Surrogate-model predictions

| crystal | symmetry | case | theory | result |
|---|---|---|---|---|
| zinc-blende InP | F-43m | Ti at a site normally held by In paired with one Cd atom in place of a host In atom at nearest-neighbour distance | estimated HSE06 | binding energy (attraction positive) for Cd_In(-1) + Ti_In(0) → Cd_In–Ti_In(-1) 0.04 eV |
| ferroelectric orthorhombic HfO₂ | - | complex of an yttrium dopant on a hafnium site and a vanadium interstitial | ML-estimated DFT-HSE06 | binding energy of the complex ((Y_{Hf}-vanadiumᵢ)⁰ from Y_{Hf}¹⁻ + vanadiumᵢ¹⁺, positive if bound) 0.4 eV |
| monoclinic ZrO2 | - | Ba at a site normally held by Zr and substitutional Sr on the Zr site side by side | ML-HSE06 | fixed-charge binding energy (q = -4) -0.33 eV |
| wurtzite AlN | P63mc | Mn on the Al site beside Mn on the Al site | ML-predicted HSE06 | binding energy (positive if they attract) (Mn_Al(0) + Mn_Al(+1) → Mn_Al–Mn_Al(+1)) 0.44 eV |
| diamond cubic Si | Fd-3m | nearest-neighbor pair of a chromium interstitial and substitutional hafnium on the silicon sublattice | ML-estimated HSE06 | binding energy for E_F pinned at the conduction band's bottom 0.3 eV |
| wurtzite ZnO | - | substitutional Nb on the Zn site and Al occupying one Zn site on neighbouring sites | estimated HSE06 | pair binding energy for a Fermi level at the conduction band's bottom -0.5 eV |
| tungstenite (WS2) | P63/mmc | Be in place of one W atom paired with a Fe atom at an interstitial site | surrogate HSE06 | pair binding energy at total charge -2 2.27 eV |
| zinc-blende SiGe | F-43m | vanadium (V, which isn't a vacancy) on Si's site next to interstitial Co, an ordered alloy | estimated DFT-HSE06 | pairing energy (neutral defects, energy released on pairing) 1.15 eV |